Surrogate-model predictions

{"formula": "film of cubic GaN(110) on KCl(100)", "xc": "estimated r2SCAN+rVV10", "work of separation [J/m²]": 0.38}
{"formula": "Si-terminated La2SiO5(010) (X1 oxyorthosilicate structure)–Hf(0001) interface", "xc": "estimated r2SCAN+rVV10", "remark": "this method failed a lab check: a work of adhesion's change between two substrates", "work of separation [J/m²]": 1.66}
{"formula": "film of WC(10-11) on FeSe2(001)", "xc": "estimated r2SCAN+rVV10", "remark": "this method failed a lab check: work of separation", "work of separation [J/m²]": 2.87}
{"formula": "film of Nb5Si3(100) on Al(111)", "xc": "estimated r2SCAN+rVV10", "work of separation [J/m²]": 3.51}
{"formula": "film of TiGa3(112) on HfN(100)", "xc": "estimated r2SCAN+rVV10", "work of separation [J/m²]": 2.14}
{"formula": "Y(0001) on RuB2(210) (ruthenium diboride structure)", "xc": "estimated r2SCAN+rVV10", "remark": "this method has passed no lab check, and failed one on pairs that react", "work of separation [J/m²]": 3.58}
{"formula": "film of Sr4As2O(001) on CdF2(111)", "xc": "estimated r2SCAN+rVV10", "work of separation [J/m²]": 0.91}
{"formula": "film of NiSi2(110) on NdCd(110)", "xc": "estimated r2SCAN+rVV10", "work of separation [J/m²]": 2.7}
{"formula": "B-terminated Ta2B(001) (CuAl2 structure)–Ba(110) interface", "xc": "estimated r2SCAN+rVV10", "remark": "this method has passed no lab check, and failed one on pairs that react", "work of separation [J/m²]": 2.16}
{"formula": "Imma BaAg2(011) on Pm-3m ScPd3(111)", "xc": "estimated r2SCAN+rVV10", "work of separation [J/m²]": 1.99}
{"formula": "film of Th(111) on ZrS2(0001)", "xc": "estimated r2SCAN+rVV10", "remark": "this method failed a lab check: work of separation", "work of separation [J/m²]": 2.46}
{"formula": "film of NdMg2(111) on CdCl2(0001)", "xc": "estimated r2SCAN+rVV10", "remark": "this method failed a lab check: work of separation", "work of separation [J/m²]": 1.09}
{"formula": "film of LaSn3(110) on PdHg(110)", "xc": "estimated r2SCAN+rVV10", "work of separation [J/m²]": 1.6}
{"formula": "W2B(101) (CuAl2 structure)–Ca(111) interface", "xc": "estimated r2SCAN+rVV10", "remark": "this method has passed no lab check, and failed one on pairs that react", "work of separation [J/m²]": 2.59}
{"formula": "film of TmIn3(111) on PdTe(0001)", "xc": "estimated r2SCAN+rVV10", "work of separation [J/m²]": 2.07}
{"formula": "film of Mo(100) on β-W(100)", "xc": "estimated r2SCAN+rVV10", "work of separation [J/m²]": 5.9}